Estimated by a model fitted to DFT

compound & functional & remark & result \\
\hline
Fd-3m YRh2(100) grown on P6_3/mmc Mg(0001) & surrogate r2SCAN+rVV10 & - & ideal work of separation (W_sep) 2.5 J/m² \\
Fm-3m Ni(100) on R-3c InF3(10-14) & surrogate r2SCAN+rVV10 & this method failed a lab check: work of separation & ideal work of separation (W_sep) 1.7 J/m² \\
Pmmn TaNi3(010) grown on P6_3/mmc Ti(0001) & surrogate r2SCAN+rVV10 & - & ideal work of separation (W_sep) 5.4 J/m² \\
R-3m Sb2Te2Se(0001) grown on Fm-3m SrCl2(111) & surrogate r2SCAN+rVV10 & - & ideal work of separation (W_sep) 0.2 J/m² \\
Pm-3m VIr3(100) grown on Pna2_1 CdP2(100) & surrogate r2SCAN+rVV10 & this method failed a lab check: work of separation & ideal work of separation (W_sep) 3 J/m² \\
Cmcm ZrSi(001) grown on P-31m BaSb2O6(10-11) & surrogate r2SCAN+rVV10 & this method failed a lab check: work of separation & ideal work of separation (W_sep) 2.5 J/m² \\
P-3m1 Ni2In3(10-10) grown on Im-3m Na(111) & surrogate r2SCAN+rVV10 & - & ideal work of separation (W_sep) 1.4 J/m² \\
Cmcm ScSi(010) grown on Pm-3m LiTl(100) & surrogate r2SCAN+rVV10 & - & ideal work of separation (W_sep) 1.4 J/m² \\
R-3m Ti8C5(01-15) grown on Pm-3m PrB6(111) & surrogate r2SCAN+rVV10 & - & ideal work of separation (W_sep) 2.5 J/m² \\
Fm-3m ThP(100) grown on Fm-3m SrO(100) & surrogate r2SCAN+rVV10 & this method failed a lab check: work of separation & ideal work of separation (W_sep) 0.7 J/m² \\
Im-3m W(100) grown on R-3m Bi4Se3(0001) & surrogate r2SCAN+rVV10 & - & ideal work of separation (W_sep) 2.6 J/m² \\
Be(0001)/Y2Si2O7(111) (thortveitite structure) & surrogate r2SCAN+rVV10 & this method failed a lab check: a work of adhesion's change between two substrates & separation work 0.9 J/m² \\